compound & space group & functional & elastic constant (C44) [GPa] \\
\hline
triclinic Sr6In7GeBi2 & P-1 & ML-r²SCAN & 20 \\